Values estimated by a neural network:

Mo2Al in P-3m1, No. 164, (10-16) surface plane by ML-RPBE -> adsorption energy of H by RPBE -0.6 eV
CuSb in P63/mmc, No. 194, (10-10) surface plane by ML-RPBE -> adsorption energy of CO by RPBE -0.2 eV